Mg5Ni2HgSeS7 in Cm, (100) surface | ML-r²SCAN | ionization energy 5.6 eV
LaY2GaO6 in Cm, (101) surface plane | ML-r²SCAN | ionization energy 5.8 eV
B3 CaSe, (110) surface plane | ML-r²SCAN | ionization energy 5.4 eV
Ga2H3F3 in R32, (10-11) surface plane | ML-r²SCAN | ionization energy 7.5 eV